Estimated by a model fitted to DFT

{"formula": "cubic ZrIr3(110) with a cubic LaS(100) overlayer", "xc": "ML-r²SCAN+rVV10", "work of separation [J/m²]": 2.79}
{"formula": "cubic YZn(111) with an orthorhombic TaNi3(010) overlayer", "xc": "ML-r²SCAN+rVV10", "work of separation [J/m²]": 4.06}
{"formula": "I41/amd HfSiO4(101) on Cmce P(010)", "xc": "ML-r²SCAN+rVV10", "work of separation [J/m²]": 0.55}
{"formula": "orthorhombic HfTe5(010) with a hexagonal Hf5Al3N(0001) overlayer", "xc": "ML-r²SCAN+rVV10", "work of separation [J/m²]": 1.65}
{"formula": "rhombohedral ZnTiO3(0001) with a rhombohedral Ti2O3(0001) overlayer", "xc": "ML-r²SCAN+rVV10", "remark": "this method failed a lab check: work of separation", "work of separation [J/m²]": 3.11}
{"formula": "trigonal CaZn2As2(10-11) with an orthorhombic SrSn(111) overlayer", "xc": "ML-r²SCAN+rVV10", "remark": "this method failed a lab check: work of separation", "work of separation [J/m²]": 0.68}
{"formula": "face-centered cubic Pb(100) with a cubic YIr2(100) overlayer", "xc": "ML-r²SCAN+rVV10", "work of separation [J/m²]": 2.19}
{"formula": "monoclinic NbAs2(001) with a tetragonal CrO2(101) overlayer", "xc": "ML-r²SCAN+rVV10", "work of separation [J/m²]": 2.67}
{"formula": "rhombohedral Sb2Te3(0001) with a cubic Cs2SnCl6(111) overlayer", "xc": "ML-r²SCAN+rVV10", "work of separation [J/m²]": 0.22}
{"formula": "B1 CdO(100) with a full-Heusler Co2FeAl(111) overlayer", "xc": "ML-r²SCAN+rVV10", "remark": "this method failed a lab check: work of separation", "work of separation [J/m²]": 2.28}
{"formula": "cubic CdS(110) with a tetragonal YSi2(001) overlayer", "xc": "ML-r²SCAN+rVV10", "remark": "this method failed a lab check: work of separation", "work of separation [J/m²]": 0.81}
{"formula": "hexagonal BN(0001) with an AlB2-type YbSi2(11-20) overlayer", "xc": "ML-r²SCAN+rVV10", "remark": "this method failed a lab check: work of separation", "work of separation [J/m²]": 0.48}